Formula & Space group & Case & Functional & Remark & Result \\
\hline
Ag3VSe2S2 & Cmm2, #35 & In_V defect, growth conditions giving the lowest defect formation energy & ML-r2SCAN+rVV10 with HSE06 band edges & further charges may be stable & formation energy at the VBM for charge state -1 2.4 eV \\
Pd4CoIr & P4/mmm, #123 & - & ML-r²SCAN & - & CIE 1976 lightness 88 \\
Mn6TiO8 & Fm-3m, #225 & - & ML-r²SCAN & - & estimated direct gap E_g,dir with spin-orbit coupling included 1.6 eV \\
K2Sr3Si8 & P-43m, #215 & - & ML-HSE06 & - & Δn 0.00 \\
ZrNi5Si3 & P63/m, #176 & - & ML-r²SCAN & - & average sound speed v_avg 3.7 km s⁻¹ \\
orthorhombic lutetium manganite & - & - & ML-r2SCAN+U & - & bandwidth of spin-wave excitations 37 meV \\
Ba2RuBr8 & I4/mmm, #139 & - & ML-r2SCAN+U shifted to the HSE06 gap & - & ordinary index n_o at 589 nm (E ⊥ c) 2.3 \\
CsKAgF6 & Cm, #8 & at 300 kelvin & ML-r²SCAN & - & phonon thermal conductivity parallel to c 0.7 W/m-K \\